Estimates for ideal, clean interfaces

* V$_3$Si (100)/Cs$_2$ZrCl$_6$ (100) interface: estimated r²SCAN+rVV10 (remark: this method failed a lab check: work of separation) work of separation 0.43 J/m²
* V$_6$Si$_5$ (110)/W$_2$B (101) interface: estimated r²SCAN+rVV10 work of separation 5.08 J/m²
* Sn (110)/ThN (111) interface: estimated r²SCAN+rVV10 work of separation 2.42 J/m²
* PbI$_2$ (0001) [4H polytype]/Bi$_2$Te$_3$ (0001) interface: estimated r²SCAN+rVV10 work of separation 0.23 J/m²
* FeP$_2$ (101)/SrWO$_4$ (001) interface: estimated r²SCAN+rVV10 work of separation 0.68 J/m²
* HoAs (100)/Al (110) interface: estimated r²SCAN+rVV10 work of separation 1.3 J/m²
* Pt$_2$Ge (11$\bar{2}$1)/CsAgO (101) interface: estimated r²SCAN+rVV10 (remark: this method failed a lab check: work of separation) work of separation 0.87 J/m²
* Fd-3m LaPt2(110) on R-3 ZnSnF6(01-12): estimated r²SCAN+rVV10 (remark: this method failed a lab check: work of separation) work of separation 2.81 J/m²